Machine-learning estimates, not calculations

ML-r²SCAN+rVV10 predicts that InGaO3(11-20) deposited on ZnSiAs2(101) has a work of separation of 0.88 J/m². ML-r²SCAN+rVV10 gives Sr(111) on a MoO3(100) substrate (remark: this method failed a lab check: a work of adhesion's change between two substrates) a work of separation of 4.33 J/m². ML-r²SCAN+rVV10 predicts that RbErS2(10-14) deposited on BaSnF6(01-12) has a work of separation of 0.74 J/m². ML-r²SCAN+rVV10 predicts that Pd4Se(100) deposited on YPt3(110) has a work of separation of 3.5 J/m². ML-r²SCAN+rVV10 gives Li3Sb(100) deposited on hexagonal CdS(10-10) a work of separation of 0.98 J/m². ML-r²SCAN+rVV10 predicts that Ti(0001) on an Al-terminated AlB2(0001) substrate (remark: this method has passed no lab check, and failed one on pairs that react) has a work of separation of 4.19 J/m². ML-r²SCAN+rVV10 gives FeCo(110) deposited on Hf5Al3N(0001) a work of separation of 4.08 J/m². ML-r²SCAN+rVV10 gives CsCl(100) deposited on Mg3NF3(100) a work of separation of 0.51 J/m².